Estimated by a model fitted to DFT

HfO2 (space group P21/c), interstitially diffusing Bi carrying total charge +5, monoclinic
functional: ML-HSE06
migration enthalpy: 2.43 eV

alpha-BeO, nearest-neighbour pair of one Ni atom in an interstitial position and a vacancy left by a missing Be atom
functional: ML-estimated HSE06
remark: shallow levels aren't counted
+1/0 level, VBM-referenced: 1.26 eV

α-quartz SiO2 (space group P3221), C_i interstitial next to a F_i interstitial
functional: ML-predicted HSE06
stabilization energy of the pair in C_i(+1) + F_i(0) → C_i–F_i(+1): 3.83 eV

alpha-Al2O3 (space group R-3c), Ge at a site normally held by Al paired with the F_i defect at nearest-neighbour distance
functional: surrogate HSE06
remark: shallow levels aren't counted
+2/+1 charge-state transition energy above the VBM: 0.28 eV

fluorite CaF2, V_Ca-Mn_i complex
functional: ML-HSE06
remark: shallow levels aren't counted
ε(0/-1) referenced to the valence band edge: 5.6 eV

4H-SiC, S on Si's site next to interstitial N
functional: ML-estimated HSE06
Fermi-level-dependent binding energy at the conduction band's bottom: 1.49 eV

ZrN (space group Fm-3m), Ga migration by the vacancy mechanism, rock-salt, on N's site, paired with a vacancy of N
functional: ML-estimated r2SCAN
migration enthalpy: 3.89 eV

HfZrO4 (space group Pc), vacant Zr site adjacent to La occupying one Hf site, an ordered alloy
functional: ML-predicted HSE06
binding energy at E_F = the host's own trapped hole's level: 1.5 eV

Ga2O3 (space group C2/m), Ag(i)(+2), β-phase
functional: surrogate r2SCAN
long-range migration barrier: 0.29 eV

B4 ZnO, single Hf atom replacing Zn directly beside Ge at a site normally held by Zn
functional: ML-estimated HSE06
remark: shallow levels aren't counted
CBM-referenced depth of ε(+2/+1): 0.18 eV

wurtzite GaN (space group P63mc), O-on-N substitution adjacent to one Cr atom in an interstitial position
functional: estimated HSE06
binding energy, neutral complex from neutral partners: 0.37 eV

WS2 (space group P63/mmc), 0 state of Pd_i, bulk 2H
functional: ML-predicted HSE06
energy barrier for diffusion (excluding formation): 1.01 eV

diamond cubic Si (space group Fd-3m), complex of zinc at a silicon site and an iron atom at an interstitial site
functional: ML-HSE06
remark: shallow levels aren't counted
ε(+1/0) − E_V: 0.15 eV

wurtzite AlN, Bi interstitial in the +5 charge state
functional: ML-predicted HSE06
rate-limiting migration barrier: 2.92 eV

monoclinic ZrO2, S_O substitution next to an extra, interstitial N atom
functional: ML-predicted HSE06
E_B (neutral): 0.51 eV

crystalline InGaZnO4, with Ga and Zn ordered in rows, Ti on Zn's site next to interstitial H
functional: estimated HSE06
remark: shallow levels aren't counted
ε(+3/+1) − E_V: 2.96 eV